# Learned estimates of DFT results for possibly hypothetical materials (not calculations)

Formula & Symmetry & Functional & Result \\
\hline
tetragonal Ag2 F8 Ra1 & No. 82 & ML-DFT-r2SCAN & elastic constant (C66) 10.5 GPa \\
rhombohedral Cu1 Np1 O4 & No. 166 & ML-r2SCAN+U & magnetisation 0.109 T \\
orthorhombic Al2 La4 Mg2 Sb9 Te1 & No. 71 & ML-r2SCAN+rVV10 & reflectance (dip in reflectance) 40.4 % \\
tetragonal Cu9 Ge2 S12 Sb1 & No. 121 & ML-DFT-r2SCAN & Debye temperature 337 K \\
monoclinic Ga4 Ir7 Y3 & No. 12 & ML-DFT-r2SCAN & interband ε2 (0.75 eV) 50.1 \\
monoclinic Hf15 N20 Si5 Ta4 & No. 12 & ML-DFT-r2SCAN & longitudinal sound speed 5.95 km/s \\
monoclinic Cu15 Ga2 Ni10 Y14 & No. 8 & ML-DFT-r2SCAN & interband ε2 (3 eV) 10.5 \\
monoclinic B12 C4 Re3 Ru3 W6 & No. 12 & ML-DFT-r2SCAN & magnetisation 0.011 T \\
tetragonal In16 La4 Rh3 & No. 123 & ML-DFT-r2SCAN & lowest plasma frequency 1.79 eV \\
monoclinic Cr3 Cu1 Li3 Lu1 O8 & No. 12 & ML-r2SCAN+U shifted to the HSE06 gap & Abbe number 24.2 \\
hexagonal In3 Mg4 Pd3 Sr2 & No. 194 & ML-DFT-r2SCAN & interband ε2 (0.75 eV) 57 \\
TlRbCu2Te2 & Cm & ML-r2SCAN+rVV10 shifted to the HSE06 gap & refractive index at 589 nm 3.73 \\
Y4Zn3Ge & Pmm2 & ML-DFT-r2SCAN & transverse sound speed 2.66 km/s \\
triclinic Ag1 As1 Mo1 Rh1 V1 Zn1 & No. 2 & ML-DFT-r2SCAN & size of the spin polarisation at Fermi level 0.4 % \\
orthorhombic Au1 Sb1 Se1 & No. 29 & ML-r2SCAN+rVV10 & hole mass (along c) 0.47 m_e \\
orthorhombic Ag3 B1 Ge1 Mn1 & No. 63 & ML-DFT-r2SCAN & permittivity at 633 nm (ε1) -5.3 \\